# Properties predicted by machine learning for real and hypothetical materials (not calculations)

At the ML-DFT-r2SCAN level, Fe4FrBi3(11-20) (P63/mmc, #194) shows a r²SCAN adsorption energy of NH3 of -0.71 eV.
At the ML model of the study of adsorption in HSE06+D4 (starting from r2SCAN's structures) level, the (110) surface of Ga7FeO12 (P-1) shows a hydrogen adsorption energy E_ads at the HSE06-D4 level of -0.25 eV.
At the ML-RPBE level, ordered YAl0.5In0.5Os(010) (Cm, #8) shows an energy of hydrogen adsorption with the revised Perdew–Burke–Ernzerhof (RPBE) functional of -0.80 eV.
According to an ML model of the study of adsorption in HSE06 (starting from r2SCAN's structures), Mg2Be3Al2(0001) (R3m, #160) has a HSE06 adsorption energy of Cl of -1.85 eV.
At the ML-DFT-r2SCAN level, FeCo3(110) (Fm-3m, #225) shows a r²SCAN adsorption energy of NH3 of -0.87 eV.
According to ML-RPBE, the (130) surface of Co7Ga3 (C2/m) has an energy of hydrogen adsorption with the revised Perdew–Burke–Ernzerhof (RPBE) functional of -0.56 eV.
According to an ML model of the study of adsorption in HSE06 (starting from r2SCAN+rVV10's structures), Hf5Ga2C3(0001) (R-3m, #166) has a HSE06 adsorption energy of CO of -3.10 eV.
According to ML-BEEF-vdW, on RPBE's structures, the (20-1) surface of CoRh2Se6 (C2/m) has a ΔE_ads of O* (DFT, BEEF-vdW) of 1.55 eV.
According to ML-DFT-r2SCAN, Ti5Co9Cu6(010) (Cm, #8) has a r²SCAN adsorption energy of CO of -2.30 eV.
At the ML model of the study of adsorption in HSE06+D4 (starting from r2SCAN's structures) level, the (11-20) surface of Ca2Sn3Se8 (P63mc) shows a hydrogen adsorption energy E_ads at the HSE06-D4 level of -0.02 eV.
At the ML model of the study of adsorption in HSE06 (starting from r2SCAN's structures) level, Be2PbGeAs4(100) (I-4, #82) shows a HSE06 adsorption energy of S of -1.23 eV.
According to an ML model of the study of adsorption in HSE06 (starting from r2SCAN+rVV10's structures), CaYCuS3(001) (Pnma, #62) has a HSE06 adsorption energy of S of 0.35 eV.
According to an ML model of the study of adsorption in HSE06 (starting from r2SCAN's structures), the (100) surface of BaZnSiS4 (Fdd2) has a HSE06 adsorption energy of H of 1.49 eV.
At the ML model of the study of adsorption in HSE06 (starting from r2SCAN's structures) level, Ra3TiIrO7(010) (Cmcm, #63) shows a HSE06 adsorption energy of O of 2.61 eV.
At the ML-RPBE level, the (0001) surface of Sc3Zr (P-6m2) shows an energy of sulfur adsorption with the revised Perdew–Burke–Ernzerhof (RPBE) functional of -3.62 eV.
At the ML-RPBE level, IrPd4In(101) (P21/m, #11) shows an energy of oxygen adsorption with the revised Perdew–Burke–Ernzerhof (RPBE) functional of 1.04 eV.